{"formula": "cubic SiC2N4(111)/rhombohedral double perovskite Ba2BiSbO6(10-14), lattice match 2", "xc": "ML-r2SCAN+rVV10 with HSE06 band edges", "barrier height for holes going from SiC2N4 to Ba2BiSbO6 [eV]": -1.16}
{"formula": "tetragonal AlGaAs2(001) [zincblende (100)]/orthorhombic Sr2In2O5(100)", "xc": "ML-r2SCAN+rVV10 with HSE06 band edges", "barrier height for holes going from AlGaAs2 to Sr2In2O5 [eV]": 0.80}
{"formula": "tetragonal ThOS(001)/orthorhombic BaBr2(101)", "xc": "ML-r2SCAN+rVV10 with HSE06 band edges", "barrier height for holes going from ThOS to BaBr2 [eV]": 0.99}
{"formula": "R3m RbIO3(11-20) on Pm-3m SrZrO3(100)", "xc": "ML-r2SCAN+rVV10 with HSE06 band edges", "barrier height for holes going from RbIO3 to SrZrO3 [eV]": -0.77}